Estimates for ideal, clean interfaces

ML-estimated r2SCAN+rVV10 run on LaAlO3(01-12) (R-3c) grown on TiO2(112) (I41/amd) finished: ideal work of separation (W_sep) = 1.9 J/m2
ML-estimated r2SCAN+rVV10 run on BaHBr(001) (P4/nmm) grown on Si(100) (Fd-3m) finished: ideal work of separation (W_sep) = 0.3 J/m2
ML-estimated r2SCAN+rVV10 run on film of Nb(110) on Si-terminated Ti3SiC2(0001) (312 MAX type) (remark: this method has passed no lab check, and failed one on pairs that react) finished: separation work = 4.7 J/m2
ML-estimated r2SCAN+rVV10 run on KCl(100) (Fm-3m) grown on LiI(111) (Fm-3m) finished: ideal work of separation (W_sep) = 0.4 J/m2
ML-estimated r2SCAN+rVV10 run on Pm-3m PdCu3(110) on Pm-3m YAg(110) finished: ideal work of separation (W_sep) = 3.6 J/m2
ML-estimated r2SCAN+rVV10 run on MoSi2(001) (I4/mmm) grown on LaNi2(100) (Fd-3m) finished: ideal work of separation (W_sep) = 3.6 J/m2
ML-estimated r2SCAN+rVV10 run on Cmcm ZrGe2(010) on Im-3m Ra(110) finished: ideal work of separation (W_sep) = 2 J/m2
ML-estimated r2SCAN+rVV10 run on Hf2S(10-12) (P63/mmc) grown on MgAg(100) (Pm-3m) finished: ideal work of separation (W_sep) = 2.7 J/m2
ML-estimated r2SCAN+rVV10 run on ScNi2(100) (Fd-3m) grown on Ag2GeO3(001) (P212121) (remark: this method failed a lab check: work of separation) finished: ideal work of separation (W_sep) = 3.4 J/m2
ML-estimated r2SCAN+rVV10 run on Re(10-10) (P63/mmc) grown on NiGe(001) (Pnma) finished: ideal work of separation (W_sep) = 3.5 J/m2
ML-estimated r2SCAN+rVV10 run on NbC(100) (Fm-3m) grown on LaGa2(10-11) (P6/mmm) finished: ideal work of separation (W_sep) = 1.5 J/m2
ML-estimated r2SCAN+rVV10 run on BaS3(001) (P-421m) grown on GeS(001) (Pnma) finished: ideal work of separation (W_sep) = 0.3 J/m2
ML-estimated r2SCAN+rVV10 run on LaB6(111) (Pm-3m) grown on CoSi2(111) (Fm-3m) finished: ideal work of separation (W_sep) = 2.1 J/m2
ML-estimated r2SCAN+rVV10 run on NbPd3(101) (I4/mmm) grown on HfN(100) (Fm-3m) finished: ideal work of separation (W_sep) = 2.7 J/m2
ML-estimated r2SCAN+rVV10 run on PdGe(101) (Pnma) grown on Ge2As2Te5(0001) (P-3m1) (remark: this method failed a lab check: work of separation) finished: ideal work of separation (W_sep) = 1 J/m2
ML-estimated r2SCAN+rVV10 run on GeS(001) (Pnma) grown on ScNbO4(010) (P2/c) finished: ideal work of separation (W_sep) = 0.4 J/m2
ML-estimated r2SCAN+rVV10 run on DyH2(111) (Fm-3m) grown on SnSb2Te4(0001) (R-3m) (remark: this method failed a lab check: work of separation) finished: ideal work of separation (W_sep) = 1 J/m2
ML-estimated r2SCAN+rVV10 run on MoP(10-11) (P-6m2) grown on TiH2(112) (I4/mmm) finished: ideal work of separation (W_sep) = 3.1 J/m2
ML-estimated r2SCAN+rVV10 run on BaAgP(10-10) (P63/mmc) grown on HgCdTe2(001) (P-4m2) [zincblende (100)] finished: ideal work of separation (W_sep) = 0.7 J/m2
ML-estimated r2SCAN+rVV10 run on Pt(100) (Fm-3m) grown on Hf5Si3(0001) (P63/mcm) finished: ideal work of separation (W_sep) = 6.5 J/m2
ML-estimated r2SCAN+rVV10 run on SrSb2O6(10-12) (P-31m) grown on Cu2WS4(001) (I-42m) finished: ideal work of separation (W_sep) = 0.3 J/m2
ML-estimated r2SCAN+rVV10 run on F-43m AlP(110) on R-3c AlF3(10-14) finished: ideal work of separation (W_sep) = 1.2 J/m2
ML-estimated r2SCAN+rVV10 run on PtCoO2(0001) (R-3m) grown on MgPdF6(0001) (R-3) (remark: this method failed a lab check: work of separation) finished: ideal work of separation (W_sep) = 4.2 J/m2
ML-estimated r2SCAN+rVV10 run on Nb2C(100) (Pnma) grown on ZrB2(10-11) (P6/mmm) finished: ideal work of separation (W_sep) = 3.2 J/m2
ML-estimated r2SCAN+rVV10 run on Fe(100) (Im-3m) grown on Co2MnGe(111) (Fm-3m) finished: ideal work of separation (W_sep) = 4.9 J/m2
ML-estimated r2SCAN+rVV10 run on Pm-3m BaNbO3(100) on Pm-3m LaPb3(110) finished: ideal work of separation (W_sep) = 1.5 J/m2
ML-estimated r2SCAN+rVV10 run on R-3m Sb(0001) on Fd-3m ScNi2(111) finished: ideal work of separation (W_sep) = 1.8 J/m2
ML-estimated r2SCAN+rVV10 run on HfMo2(110) (Fd-3m) grown on HfSi(110) (Pnma) finished: ideal work of separation (W_sep) = 4.6 J/m2
ML-estimated r2SCAN+rVV10 run on YAlO3(100) (Pnma) grown on GdNbO4(010) (C2/c) finished: ideal work of separation (W_sep) = 1.3 J/m2
ML-estimated r2SCAN+rVV10 run on MoO2(001) (P42/mnm) grown on PdCoO2(01-15) (R-3m) finished: ideal work of separation (W_sep) = 2 J/m2
ML-estimated r2SCAN+rVV10 run on R-3m B13C2(01-12) on P21/m ZrTe3(001) finished: ideal work of separation (W_sep) = 1.1 J/m2
ML-estimated r2SCAN+rVV10 run on NbC(100) (Fm-3m) grown on HfIr3(100) (Pm-3m) finished: ideal work of separation (W_sep) = 3.8 J/m2